Machine-learning estimates, not calculations

According to ML-HSE06, a Ga_Ge substitution next to a Be_i interstitial in diamond-cubic Ge (Fd-3m) (remark: shallow levels aren't counted) has a thermodynamic +1/-1 level above the valence band of 0.7 eV. At the ML-estimated HSE06 level, the first-neighbour pair formed by one In atom in place of a host C atom and P occupying one C site in 4H-SiC (remark: shallow levels aren't counted) shows a ε(+3/+2) − E_V of 0.02 eV. At the ML-HSE06 level, an extra, interstitial nickel atom beside a strontium atom occupying a zirconium site in monoclinic ZrO2 (remark: shallow levels aren't counted) shows a ε(+1/0) referenced to the valence band edge of 1.22 eV. According to ML-HSE06, As on O's site next to Mg on Al's site in α-Al2O3 (remark: shallow levels aren't counted) has a +2/+1 level relative to the VBM of 2.06 eV. At the estimated HSE06 level, a nearest-neighbor pair of a Sn atom occupying a Zn site and a Nb atom occupying a Zn site in wurtzite ZnO (P63mc) (remark: shallow levels aren't counted) shows a E(+2/+1) − E_VBM of 2.17 eV. According to estimated HSE06, substitutional La on the Si sublattice next to Sb on the Si site in β-Si3N4 (remark: shallow levels aren't counted) has a transition level above valence band (+2/+1) of 0.17 eV. According to ML-estimated HSE06, Be on Ga's site next to interstitial vanadium (V, which isn't a vacancy) in β-Ga2O3 (C2/m) (remark: shallow levels aren't counted) has a transition level above valence band (+2/+1) of 2.63 eV. According to estimated DFT-HSE06, a defect pair of the vanadium interstitial and an O self-interstitial in orthorhombic disilicon dinitride oxide (Cmc21, #36) (remark: shallow levels aren't counted) has a trap level E_t − E_v (-/0) of 3.56 eV. According to ML-estimated HSE06, a complex of a Mo atom occupying a Zn site and Re in place of one Zn atom in zinc-blende ZnS (remark: shallow levels aren't counted) has a E(+3/+2) − E_VBM of 0.53 eV. According to surrogate HSE06, a nearest-neighbor pair of a Cl_i interstitial and beryllium at a scandium site in bixbyite Sc2O3 (remark: shallow levels aren't counted) has a thermodynamic +2/+1 level above the valence band of 0.72 eV. According to ML-predicted HSE06, a single La atom replacing Hf paired with Cd occupying one Hf site at nearest-neighbour distance in Hf0.5Zr0.5O2 in hafnia's polar orthorhombic form, with Hf and Zr in alternate (001) planes (remark: shallow levels aren't counted) has a +1/0 charge-state transition energy above the VBM of 0.66 eV. At the estimated HSE06 level, a single O atom replacing Ce next to one Mn atom in place of a host Ce atom in ceria (CeO2) (Fm-3m) (remark: shallow levels aren't counted) shows a 0/-1 level relative to the VBM of 1.77 eV. At the ML-predicted HSE06 level, Re at a site normally held by Mg and one Ti atom in place of a host Mg atom on neighbouring sites in rock-salt MgO (remark: shallow levels aren't counted) shows a location of ε(+5/+4) above the valence band edge of 1.41 eV. According to ML-HSE06, the nearest-neighbour configuration of one Pd atom in place of a host Si atom and Ge substituting for Si in diamond cubic Si (Fd-3m) (remark: shallow levels aren't counted) has a 0/-1 charge-state transition energy above the VBM of 0.94 eV. At the surrogate HSE06 level, interstitial K beside Sb in place of one Si atom in α-quartz SiO2 (remark: shallow levels aren't counted) shows a position of the +2/0 level above the VBM of 3.42 eV. According to estimated HSE06, the P_C-H_i complex in diamond (remark: shallow levels aren't counted) has a thermodynamic charge transition level (+1/0) from the valence band of 2.22 eV. At the surrogate HSE06 level, the Be_Y-Zn_Y complex in cubic Y2O3 (remark: shallow levels aren't counted) shows a transition level above valence band (-1/-2) of 1.69 eV. According to ML-predicted HSE06, P on the O site paired with a Cr atom at an interstitial site in zircon, ZrSiO4 (remark: shallow levels aren't counted) has a (0/-1) level measured from the valence band maximum of 5.09 eV. According to surrogate HSE06, the Ti_Al-Zr_Al complex in rhombohedral LaAlO3 (R-3c) (remark: shallow levels aren't counted) has a thermodynamic +2/+1 level above the valence band of 3.88 eV. At the surrogate HSE06 level, a C_i interstitial beside substitutional F on the Te sublattice in zinc-blende ZnTe (remark: shallow levels aren't counted) shows a transition level above valence band (+1/0) of 0.9 eV. At the surrogate HSE06 level, F on O's site next to Fe on Hf's site in monoclinic HfO2 (remark: shallow levels aren't counted) shows a 0/-1 level relative to the VBM of 2.98 eV. At the surrogate HSE06 level, a Lu_Ga substitution beside substitutional C on the N sublattice in wurtzite GaN (remark: shallow levels aren't counted) shows a +3/0 thermodynamic level (from VBM) of 0.29 eV. At the ML-estimated HSE06 level, carbon on the nitrogen site next to phosphorus replacing a nitrogen atom in wurtzite AlN (remark: shallow levels aren't counted) shows a transition level above valence band (+4/+3) of 0.13 eV. According to ML-HSE06, As in place of one Te atom next to a W_Cd substitution in zinc-blende CdTe (F-43m) (remark: shallow levels aren't counted) has a thermodynamic charge transition level (0/-1) from the valence band of 1.34 eV. According to ML-estimated HSE06, the Te_O-V_O complex in bixbyite In2O3 (remark: shallow levels aren't counted) has a +8/+6 charge-state transition energy above the VBM of 0.14 eV. According to surrogate HSE06, Ti at a site normally held by La directly beside substitutional Ta on the La site in hexagonal La2O3 (remark: shallow levels aren't counted) has a 0/-1 level relative to the VBM of 4.53 eV. At the ML-predicted HSE06 level, the In_B-Co_i pair in zinc-blende BN (remark: shallow levels aren't counted) shows a +2/+1 thermodynamic level (from VBM) of 1.83 eV. At the surrogate HSE06 level, a complex of an interstitial F atom and the In_Ge substitutional defect at nearest-neighbour separation in SiGe, ordered as zinc blende (the real alloy is random) (remark: shallow levels aren't counted) shows a ε(0/-2) referenced to the valence band edge of 0.77 eV. At the ML-estimated HSE06 level, Li on Zn's site next to interstitial Co in InGaZnO4 (P2/m) (an ordered alloy) (remark: shallow levels aren't counted) shows a thermodynamic charge transition level (+2/+1) from the valence band of 0.67 eV. According to ML-HSE06, Fe on Ge's site next to Li on Ge's site in alpha-quartz GeO2 (remark: shallow levels aren't counted) has a +1/0 thermodynamic level (from VBM) of 1.27 eV. According to estimated HSE06, the O_S-N_i complex in bulk 2H-WS2 (remark: shallow levels aren't counted) has a +1/0 charge-state transition energy above the VBM of 0.54 eV.